Estimates, from a fitted model

ML-estimated volume per atom [Å³]:
Zn4RbSb3: 26.7
SnBeNa2Se4 (I-42m): 23.9
Mo4O11Sm2: 12.54
Ta0.17Pt0.83: 15.28
CdErCsSe3: 30.8
CuFeLi2C6P6: 17.90
Ag3As0.88Bi0.12S3: 21.2
ZnTlP3S9: 23.9
Sc0.7In0.3 (P63/mmc): 23.0
Ag2ZnIn: 17.62
Tl4Mn2P2O7F6 (P2/c): 15.75
VH7C2S2: 11.07
Pr4Si2Se3O7 (I41/amd): 16.63
Co7Mo5.82W0.18: 12.88
Cs2ZrI5.2Br0.8O18: 17.57
Cu2InKSe4: 24.8
Hf2H6WO9: 9.46
Cu3YbBa2O6 (P4/mmm): 14.56
Y2O6Se: 12.53
KGeAs: 27.4
CuMg2Ca2Sb3: 25.8
Fe1.5Cu1.5Ge: 12.42
Na8ZnSiHg2P6: 22.6
Cu4FeTl3Sr8O20: 13.61